Surrogate-model predictions

We ran estimated r2SCAN on Au migration by the interstitial mechanism in LiTaO3 (R3c) (rhombohedral, charge -1) and found that its migration barrier is 1.17 eV.

When the Sn_Ga–N_O center in monoclinic gallium sesquioxide is calculated with ML-estimated HSE06 (remark: shallow levels aren't counted), the charge-state transition level (2+/+) referenced to the VBM is 1.1 eV.

We ran surrogate HSE06 on the Se_O–Fe_Al center in α-aluminum(III) oxide (R-3c) (remark: shallow levels aren't counted) and found that its charge-state transition level (−/2−) referenced to the VBM is 7.32 eV.

We ran surrogate HSE06 on the complex formed by the vanadium interstitial and a missing F atom in cubic calcium difluoride and found that its pairing energy (energy cost of separating the pair) for V_F⁻ + vanadium_i⁰ -> (V_F-vanadium_i)⁻ is 1.15 eV.

We ran ML-predicted HSE06 on the Cl_Si–Cl_C center in 4H-carborundum and found that its pairing energy (energy cost of separating the pair) for Fermi energy at the conduction band edge is 3.26 eV.

When Nb-vacancy-assisted migration of Nb-site Al in columbium is calculated with ML-r2SCAN, the migration barrier is 0.99 eV.

When the complex formed by the vanadium interstitial and a missing O atom in baddeleyite-type hafnium(IV) oxide is calculated with ML-predicted HSE06, the pairing energy (energy cost of separating the pair) for V_O²⁺ + vanadium_i⁺ -> (V_O-vanadium_i)³⁺ is 0.3 eV.

When B on C's site next to W on C's site in C (Fd-3m) is calculated with ML-predicted HSE06 (remark: shallow levels aren't counted), the charge-state transition level (0/−) referenced to the VBM is 4.82 eV.

When Cu on Ga's site next to interstitial K in wurtzite GaN (P63mc) is calculated with ML-HSE06 (remark: shallow levels aren't counted), the charge-state transition level (+/0) referenced to the VBM is 0.22 eV.

We ran ML-predicted HSE06 on the Sn_Sr–Mg_Ti center in tetragonal strontium titanium trioxide (I4/mcm) and found that its pairing energy (energy cost of separating the pair) for Fermi energy at mid-gap is 0.31 eV.

When the I_O–Ba_Zr center in monoclinic zirconium(IV) oxide (P21/c) is calculated with estimated HSE06 (remark: shallow levels aren't counted), the charge-state transition level (+/−) referenced to the VBM is 1.64 eV.

We ran ML-predicted HSE06 on the H_i–Ba_Al center in aluminium nitride and found that its pairing energy (energy cost of separating the pair) for neutral pair from neutral constituents is 4.41 eV.